Surrogate-model predictions

HfC(100)/BaI$_{2}$(100) by ML-predicted r²SCAN+rVV10 (remark: this method failed a lab check: work of separation) => work of interfacial separation 0.3 J/m²